Values estimated by a neural network for materials that may not exist (not first-principles results).

With ML-r2SCAN+rVV10, we obtain for CoAl(110) on Mo2N(001) (anti-anatase structure) (remark: this method failed a lab check) a work of separation of 3.44 J/m².

Calculations on the trigonal boria-structured boron oxide (01−11)/lanthanum(111) interface with ML-r2SCAN+rVV10 (remark: this method failed a lab check) yield a work of separation of 0.87 J/m².

Calculations on the Si-terminated A15-structured trivanadium silicide (111)/cadmium(0001) interface with ML-r2SCAN+rVV10 (remark: this method failed a lab check) yield a work of separation of 2.06 J/m².

Calculations on the germanium dioxide (100) (rutile type)/ruthenium aluminide (110) interface with ML-r2SCAN+rVV10 (remark: this method failed a lab check) yield a work of separation of 1.61 J/m².

Calculations on K(110) on YAlO3(010) (orthorhombic perovskite structure) with ML-r2SCAN+rVV10 (remark: this method failed a lab check) yield a work of separation of 1.38 J/m².

With ML-r2SCAN+rVV10, we obtain for Cu3Au(111) on BeAl2O4(100) (olivine structure) (remark: this method failed a lab check) a work of separation of 1.46 J/m².

With ML-r2SCAN+rVV10, we obtain for the berlinite-structured aluminum phosphate (10−12)/lithium(110) interface (remark: this method failed a lab check) a work of separation of 0.96 J/m².

Calculations on the scheelite-structured barium tungstate (001)/titanium aluminide (101) interface with ML-r2SCAN+rVV10 (remark: this method failed a lab check) yield a work of separation of 1.13 J/m².

With ML-r2SCAN+rVV10, we obtain for Cu(001) on Ta-ended Ta2AlC(0001) (211 MAX structure) (remark: this method failed a lab check) a work of separation of 4.46 J/m².

Calculations on the Co-terminated FeSi-structured cobalt monosilicide (111)/silver(111) interface with ML-r2SCAN+rVV10 (remark: this method failed a lab check) yield a work of separation of 2.28 J/m².

Calculations on the CuAl2-structured ditantalum silicide (101)/gold(111) interface with ML-r2SCAN+rVV10 (remark: this method failed a lab check) yield a work of separation of 3.32 J/m².

Calculations on K(110) on VSi2(11−21) (C40 structure) with ML-r2SCAN+rVV10 (remark: this method failed a lab check) yield a work of separation of 0.93 J/m².